Estimates, from a fitted model

Columns: ML-estimated thermal conductivity k [W m⁻¹ K⁻¹]; ML-estimated bulk modulus [GPa]
Sm3Al5O12 (space group Ia-3d) 8.6 180
Zr1.25Ti3.75Sb3 7.6 106
Fe0.85Ni0.15Se2 2.64 100
Eu0.9Ba0.1O 1.87 102
Cu3SnP7 3.26 79
RbNd(WO4)2 2.43 99
Cd0.86Hg0.14Se 1.74 52
Cs3YBr6 0.52 12.7